Cs2Ag2HfS4 (C222) by ML-r2SCAN+rVV10 => hole mass 1.21 m_0
C13H12N4O4 (P2_1, monoclinic) by ML-r2SCAN+rVV10 => hole mass 9.2 m_0